| formula | symmetry | system | functional | remark | result |
|---|---|---|---|---|---|
| B2Fe6Ga | Immm | (100) surface | ML-r2SCAN | - | surface formation energy 2.22 J m-2 |
| Ba4PtIr2O12 | C2/m | - | ML-r2SCAN | - | estimated bandgap energy 0.75 eV |
| Ba4LiAlAs4S12 | P21/m | - | ML-r2SCAN+rVV10 | - | estimated bandgap energy 2.07 eV |
| amorphous Zn56Ga17Sn15In12 oxide | - | - | ML-r2SCAN | a learned potential made the glass | static k value 13.7 |
| Mo | Im-3m | dilute Sr solute | ML-r2SCAN | - | solution energy relative to the elemental solute 4.84 eV |
| YC2O3N2H3 | P2_1/m | - | ML-r2SCAN | - | ΔEf -1.30 eV/atom |
| Al15Zn14In21Sb10 | P1 | (01-1) surface | ML-RPBE | - | workfunction 4.05 eV |
| Cu2GaNiY | Imm2 | - | ML-r2SCAN | - | ΔEf -0.34 eV/atom |
| CoGa5Lu | P4/mmm | (112) surface | ML-r2SCAN | - | surface formation energy 1.23 J m-2 |
| β-InGaO3/β-Sc0.75Lu1.25O3 heterostructure, coherently strained to (−201)-oriented β-Al0.25Ga1.75O3 | - | - | an ML model of a dielectric-dependent hybrid + spin-orbit coupling | this method failed a lab check | VBO (β-InGaO3 − β-Lu1.25Sc0.75O3) -0.28 eV |
| C5H8MgSe4Ba | P2_1 | - | ML-r2SCAN+rVV10 | - | estimated bandgap energy 3.17 eV |
| h-BN monolayer contacted by Y (10-10) | - | - | ML-r2SCAN+rVV10 with HSE06 band edges | this method failed a lab check | Ec − EF at the interface 1.41 eV |
| AgNi3O6 | P-1 | (-121) surface | ML-r2SCAN | - | workfunction 6.14 eV |
| AsCaO5Sc | C2/c | - | ML-r2SCAN+rVV10 | - | bulk modulus K 103 GPa |
| NbO4Sc | Cmmm | - | ML-r2SCANh | - | ΔEf -3.34 eV/atom |
| tetragonal Ba4As2O (001) on tetragonal Ga2AsP (100) [zincblende (110)] | - | - | ML-r2SCAN+rVV10 with HSE06 band edges | - | VBO (Ba4As2O − Ga2AsP) 0.22 eV |
| MnSiTi | Pnma | - | ML-r2SCAN | - | bulk modulus K 133 GPa |
| Eu on BeTe(001) | - | - | ML-r2SCAN | - | energy per unit interface area -3.10 J m-2 |
| CeCu2Zn3 | P6/mmm | - | ML-r2SCAN | - | plasma frequency 4.10 eV |
| monolayer GaSe on Ca2N | - | - | ML-r2SCAN+rVV10 | - | unrelaxed W_sep 1.47 J m-2 |
| I4/m Nb5Se4(110) on Fm-3m NaF(100) | - | - | ML-r2SCAN+rVV10 with HSE06 band edges | this method failed a lab check | Ec − EF at the interface 2.93 eV |
| Cu5Ga4Pd | C2/m | - | ML-r2SCAN | - | estimated bandgap energy 0.00 eV |
| Ga0.6875Al0.3125Sb/AlSb0.6875As0.3125 heterostructure, coherently strained to (001)-oriented InP | - | - | ML-HSE06 + spin-orbit coupling | this method failed a lab check | CBO (AlAs0.3125Sb0.6875 − Al0.3125Ga0.6875Sb) -0.09 eV |
| In0.75Al0.25As0.9375P0.0625/Al0.5625In0.4375As heterostructure, coherently strained to (001)-oriented In0.75Ga0.25P | - | - | ML-HSE06 + spin-orbit coupling | this method failed a lab check | CBO (In0.4375Al0.5625As − In0.75Al0.25As0.9375P0.0625) 0.43 eV |